KPb2(AsO4)3 (R-3c) by ML-r²SCAN -> estimated electronic band gap 1.71 eV
film of Ga₃Cr on Al₂O₃, with 7 interfacial O atoms per nm² by ML-r²SCAN (remark: a learned potential made the glass) -> unrelaxed work of separation 2.14 J/m²